* cubic Sc₇ZrAs₈(311) slab (space group #225): ML-r2SCAN E_vac − EF 3.86 eV
* monolayer HfSe2 on Mo(110): ML-r2SCAN+rVV10 unrelaxed work of separation W_sep 1.57 J/m2
* crystalline Ru on top of amorphous HfSiO₄, interfacial oxygen 7 nm⁻²: ML-r2SCAN (remark: a learned potential made the glass) unrelaxed work of separation 0.75 J/m2
* amorphous Si61Gd39 oxide: ML-r2SCAN (remark: a learned potential made the glass) formation energy -3.15 eV atom⁻¹
* ML WSSe (Se side down)/Pd (110): ML-r2SCAN+rVV10 unrelaxed work of separation W_sep 1.34 J/m2
* monolayer WSi2N4 on In(001): ML-r2SCAN+rVV10 unrelaxed work of separation W_sep 0.31 J/m2
* WSi on top of amorphous HfO₂: ML-r2SCAN (remark: a learned potential made the glass; this method failed a lab check) effective work function 4.00 eV
* tetragonal BaCaGd₂Al₂O₈ (space group #107): ML-HSE06 ε_inf 3.86
* Fm-3m Na2S(110) on C2/c Y2MoO6(100): ML-r2SCAN+rVV10 with HSE06 band edges valence band lineup (film measured from the substrate) 0.88 eV
* tetragonal Ag₂AlSnS₄ (space group #82): ML-r2SCAN+rVV10 ωp 1.33 eV
* monoclinic Co₅Ir₃ (space group #15), Co/Ir site exchange, charge: 0: ML-r2SCAN ΔE for site exchange of a nearby atom pair -0.10 eV
* a-SiO₂/a-HfO₂ interface with Dy–Ra oxide interlayer (cation ratio 50:50): ML-r2SCAN (remark: a learned potential made the glass; this method failed a lab check; the HfO2 is largely crystalline) Vth shift -0.767 V
* orthorhombic CsNa₂YSi₆O₁₅ (space group #74), Na-on-Cs antisite: ML-r2SCAN with HSE06 band edges (remark: further charges may be stable) E(+/0) - E_VBM 1.21 eV
* tetragonal BaBe₂N₂ (space group #140), Ba interstitial, in the growth that favours it most: ML-r2SCAN with HSE06 band edges (remark: further charges may be stable) defect formation energy at mid-gap 4.49 eV
* rhombohedral Sn₆Si₅ (space group #167): ML-r2SCAN orientation-averaged linear expansion coefficient α(300 K) 5.4 ppm/K
* a-Ge₈S₇₉Se₁₃: ML-HSE06 (remark: a learned potential made the glass) estimated band gap excluding tail states 3.05 eV
* (SF6)(F2) (space group Cmcm), F and S on each other's sites, charge: 0: ML-r2SCAN ΔE for site exchange of a nearby atom pair 5.34 eV
* hexagonal Sc₃Hf₄(101̄0) slab (space group #176): ML-r2SCAN E_surf 1.62 J/m2
* Pb4Zr3SeO13 (space group R3m): ML-r2SCAN+rVV10 shear modulus 65 GPa
* amorphous Hf50Si27Zr23 oxide: ML-r2SCAN (remark: a learned potential made the glass) low-frequency dielectric constant 14.5
* triclinic CdHg₅Te₃S₃ (space group #1): ML-HSE06 E_form -0.27 eV atom⁻¹
* LiCoGe2 (space group Fm-3m): ML-r2SCAN ωp 5.15 eV
* interface between Mo and H-terminated diamond (111): ML-r2SCAN energy per unit interface area 2.12 J/m2
* Ti3Rh5 on β-Ga2O3(010): ML-r2SCAN with HSE06 band edges (remark: this method failed a lab check) electron barrier height 0.33 eV